Estimates, from a fitted model

Columns: ML-estimated elastic constant C11 [GPa]; ML-estimated volume per atom [Å³ per atom]; ML-estimated tensile modulus [GPa]
Sb2SO2 is 42.9 18.8 48.9
CsRbI2 (Fm-3m, cubic) is 25.1 50 13.8
K2PrAgCl6 is 42.3 28 25.2
Mg0.8Fe0.2SiO3 is 232 10.8 177
N0.9975B0.0025 is 2.83 21 2.95
Hf2Mo4As2O19 is 118 14.8 78
Nb5.9Co7.1 is 318 13.8 249
MnRbCl3 (P4/mbm, tetragonal) is 47.1 26 32.0